# Machine-learning estimates for known or invented materials (not calculations)

When barium copper scandium oxide (Ba3Cu3Sc4O12) in I4/mcm, No. 140 is calculated with ML-hybrid DFT (HSE06), the estimated band gap is 3.2 eV.
We ran ML-hybrid DFT (HSE06) on Ca2SF2 in P-3m1, No. 164 and found that its estimated band gap is 4.7 eV.
We ran ML-hybrid DFT (HSE06) on zirconium nitride (Zr2N3) in Pbca, No. 61 and found that its estimated band gap is 1.1 eV.
When Pb3O2(OH)Br in Pmc2_1, No. 26 is calculated with ML-hybrid DFT (HSE06), the estimated band gap is 3.2 eV.
When Cs4TeS5 in P2_1/m, No. 11 is calculated with ML-HSE06 with spin-orbit coupling, the estimated band gap is 2.2 eV.
When sodium silver aluminum hydride (Na2AgAl3H12) in P6_3/mmc, No. 194 is calculated with ML-hybrid DFT (HSE06), the estimated band gap is 3.8 eV.
When holmium cobalt boride (Ho3Co11B4) in P6/mmm, No. 191 is calculated with ML-hybrid DFT (HSE06) (remark: 4f levels left out), the estimated band gap is 0.0 eV.
When NaSbBrF3 in P-42m, No. 111 is calculated with ML-HSE06+D3, the estimated band gap is 4.4 eV.
When Cs7Ac2Pa2Te2Se8S in P21/c is calculated with ML-hybrid DFT (HSE06), the estimated band gap is 2.0 eV.
When lanthanum aluminum oxide (La3AlO6) in R-3, No. 148 is calculated with an ML model of an optimally tuned hybrid with spin-orbit coupling, the estimated band gap is 6.3 eV.
We ran ML-hybrid DFT (HSE06) on In6Ga2Bi3Se12I7 in Pnma, No. 62 and found that its estimated band gap is 2.1 eV.
We ran ML-hybrid DFT (HSE06) on rubidium silver neptunium selenide (Rb2Ag2NpSe4) in C2/m, No. 12 and found that its estimated band gap is 1.4 eV.
When YAgCuCoS4 in I-4, No. 82 is calculated with ML-DD-r²SCANH with spin-orbit coupling, the estimated band gap is 1.3 eV.
We ran ML-hybrid DFT (HSE06) on PaTl2Ni3Ag2P3Se13 in P2_1/c, No. 14 and found that its estimated band gap is 1.9 eV.
When scandium vanadium molybdenum sulfide (Sc2V6Mo3S22) in P-62m, No. 189 is calculated with ML-hybrid DFT (HSE06), the estimated band gap is 0.7 eV.
We ran ML-hybrid DFT (HSE06) on LaBiAl2S6 in Pmn21 and found that its estimated band gap is 2.8 eV.
We ran ML-HSEsol on magnesium rhodium oxide (MgRh2O4) in Fdd2, No. 43 and found that its estimated band gap is 2.8 eV.
We ran an ML model of an optimally tuned hybrid with spin-orbit coupling on strontium chromium nitride (Sr4CrN4) in Pnma, No. 62 and found that its estimated band gap is 2.1 eV.
We ran ML-hybrid DFT (HSE06) on gallium tin fluoride (GaSnF7) in C222_1, No. 20 and found that its estimated band gap is 5.9 eV.
We ran ML-hybrid DFT (HSE06) on Ba2BiGeS5 in Cmc2_1, No. 36 and found that its estimated band gap is 0.0 eV.
When BaBiO2I in P-1, No. 2 is calculated with ML-hybrid DFT (HSE06), the estimated band gap is 4.1 eV.
When LaMg3Cd24Co2As20 in C2/m, No. 12 is calculated with ML-hybrid DFT (HSE06), the estimated band gap is 0.1 eV.
When bismuth gallium sulfide (BiGaS3) in Cmc2_1, No. 36 is calculated with an ML model of an optimally tuned hybrid with spin-orbit coupling, the estimated band gap is 2.3 eV.
We ran ML-hybrid DFT (HSE06) on Zn4Te3Se in Pmm2, No. 25 and found that its estimated band gap is 2.0 eV.
We ran ML-hybrid DFT (HSE06) on barium indium antimonide (Ba3InSb3) in Pnma, No. 62 and found that its estimated band gap is 0.7 eV.
We ran ML-hybrid DFT (HSE06) on Ta3OBr6Cl in P3m1, No. 156 and found that its estimated band gap is 1.7 eV.
When Ca2NiAsO6 in C2, No. 5 is calculated with ML-hybrid DFT (HSE06), the estimated band gap is 2.2 eV.
We ran ML-hybrid DFT (HSE06) on Bi3Ge2Br4 in P3 and found that its estimated band gap is 0.6 eV.
When Ag9SbP2Se12 in I-42m, No. 121 is calculated with ML-hybrid DFT (HSE06), the estimated band gap is 0.8 eV.
We ran ML-HSEsol on potassium rubidium tin telluride (KRbSn2Te3) in P6_3mc, No. 186 and found that its estimated band gap is 1.1 eV.
When strontium lutetium zirconium oxide (Sr2LuZrO6) in P2_1/c, No. 14 is calculated with ML-hybrid DFT (HSE06), the estimated band gap is 0.0 eV.
We ran ML-hybrid DFT (HSE06) on ZnAl4As4S in R3m and found that its estimated band gap is 2.1 eV.